Machine-learning estimates, not calculations

1. film of P4/mbm Mo3B2 (110) on Pmn21 Te2SO7 (110): ML-predicted r²SCAN+rVV10 (remark: this method failed a lab check: work of separation) work of separation 2.4 J/m²
2. Im-3m Mo(110) on I-4 ZnAl2Se4(001): ML-predicted r²SCAN+rVV10 (remark: this method failed a lab check: work of separation) work of separation 1.9 J/m²
3. film of Pm-3m ScAl3 (100) on I213 Hg3S2Cl2 (100): ML-predicted r²SCAN+rVV10 (remark: this method failed a lab check: work of separation) work of separation 2.1 J/m²
4. F-43m InSb(111)A on P-3m1 CaMg2Bi2(0001): ML-predicted r²SCAN+rVV10 work of separation 0.9 J/m²
5. film of I41/amd YSi2 (001) on Im-3m W (111): ML-predicted r²SCAN+rVV10 work of separation 4.5 J/m²
6. Fm-3m YSe(100) on I-42d AgAlSe2(101): ML-predicted r²SCAN+rVV10 (remark: this method failed a lab check: work of separation) work of separation 0.9 J/m²
7. film of Fd-3m LaPt2 (111) on Cmcm Fe3Al2Si4 (010): ML-predicted r²SCAN+rVV10 work of separation 3.1 J/m²
8. La(001) on SrMoO3(110) (cubic perovskite structure): ML-predicted r²SCAN+rVV10 (remark: this method has passed no lab check, and failed one on pairs that react) work of separation 2.3 J/m²
9. film of Pa-3 RuS2 (100) on P-43m Cu3NbSe4 (100): ML-predicted r²SCAN+rVV10 work of separation 1.1 J/m²
10. film of Im-3m Nb (110) on Pnma Cr3C2 (001): ML-predicted r²SCAN+rVV10 work of separation 5.3 J/m²
11. I4/mcm W5Si3(100) on P63/mmc Os(0001): ML-predicted r²SCAN+rVV10 work of separation 3.6 J/m²
12. film of Im-3m Mo (110) on P42/m PdS (110): ML-predicted r²SCAN+rVV10 (remark: this method failed a lab check: work of separation) work of separation 2.7 J/m²
13. R3m NiS(11-20) on I4/mmm NbGa3(101): ML-predicted r²SCAN+rVV10 work of separation 1.7 J/m²
14. Au(001) on SiO2(100) (rutile structure): ML-predicted r²SCAN+rVV10 (remark: this method failed a lab check: a work of adhesion's change between two substrates) work of separation 0.4 J/m²
15. film of Fm-3m TiC (100) on P-43m Cu3NbS4 (110): ML-predicted r²SCAN+rVV10 (remark: this method failed a lab check: work of separation) work of separation 0.9 J/m²
16. film of I-42d CdGeAs2 (100) on R-3 CaSnO3 (01-12): ML-predicted r²SCAN+rVV10 work of separation 1.2 J/m²
17. film of Pm-3m PaIr3 (100) on Fd-3m PrPt2 (111): ML-predicted r²SCAN+rVV10 work of separation 4.5 J/m²
18. film of Pm-3m NdCd (100) on Im-3m Ta (100): ML-predicted r²SCAN+rVV10 work of separation 2.8 J/m²
19. film of Immm V3B4 (110) on P6/mmm TaB2 (10-12): ML-predicted r²SCAN+rVV10 work of separation 4.1 J/m²
20. film of Fd-3m ZrW2 (100) on P4/nmm SnO (001): ML-predicted r²SCAN+rVV10 (remark: this method failed a lab check: work of separation) work of separation 1.7 J/m²
21. film of Pm-3m ErMg (100) on Fd-3m NdMg2 (111): ML-predicted r²SCAN+rVV10 work of separation 2 J/m²
22. film of Pm-3n W (110) on Pm-3m Cu3Au (110): ML-predicted r²SCAN+rVV10 work of separation 4.4 J/m²
23. film of Pnma PtSi (101) on Cmcm SrSn (010): ML-predicted r²SCAN+rVV10 work of separation 1.6 J/m²
24. film of P-3m1 Ti2O (10-10) on Fm-3m Cu (100): ML-predicted r²SCAN+rVV10 work of separation 4 J/m²